Machine-learning estimates, not calculations

When Nb on Hf's site next to Sr on Hf's site in HfO2 (Pca21) is calculated with ML-predicted HSE06 (remark: shallow levels aren't counted), the (-3/-4) transition level above the valence band is 5.81 eV.
When calcium incorporated on the indium sublattice neighboring cobalt at an interstitial site in c-In2O3 is calculated with ML-predicted HSE06 (remark: shallow levels aren't counted), the (+1/0) donor level above the valence band is 2.42 eV.
We ran surrogate HSE06 on substitutional beryllium neighboring substitutional beryllium in diamond (C) (remark: shallow levels aren't counted) and found that its acceptor ionization energy (0/-1) is 1.9 eV.
When indium diffusing interstitially in wurtzite BeO (P63mc) (charge state +3) is calculated with surrogate r²SCAN, the migration barrier is 1.73 eV.